{"compound": "Pnna SnWO4(010) on Fd-3m Si(100), fit 2", "method": "ML-r2SCAN+rVV10", "remark": "this method failed a lab check", "work of separation [J/m²]": 0.98}
{"compound": "Cu with H in solid solution (700 K)", "method": "ML-r²SCAN", "free energy of segregation to grain boundaries [eV]": -0.20}